ML estimates for materials that may not exist:

Ca2Mn2Si2C [C2/m, No. 12] by ML-r2SCAN meta-GGA => formation energy -0.4 eV per atom
Pt5Cd2AlSi7 [R3m], neutral Cd vacancy, Cd-rich by ML-r2SCAN meta-GGA => formation energy 1.0 eV
TiOs on Ge(110) by ML-r2SCAN meta-GGA => interface energy 1.1 J/m²
(001)-oriented MgGa2GeP4 surface [I-4, No. 82] by ML-r2SCAN meta-GGA => surface energy 1.0 J/m²
(110)-oriented Ni6SnSb surface [Pmm2, No. 25] by ML-r2SCAN meta-GGA => surface energy 1.5 J/m²
NpOCl2 [Immm] by ML-r2SCAN meta-GGA => mean lattice thermal conductivity with one isotope of each element at 300 K by the Boltzmann equation in r2SCAN 5 W/(m K)
Ba3AgSn [P21/m, No. 11], neutral missing Ba atom (v_Ba), Ba-rich conditions by ML-r2SCAN meta-GGA => formation energy 1.2 eV
LaAgHgS2O5 [Cm] by ML-HSE06 hybrid DFT => electronic permittivity 3.9